NiPd6TlH2 in P4/mmm; ML-r2SCAN meta-GGA; plasma frequency ω_p: 3.73 eV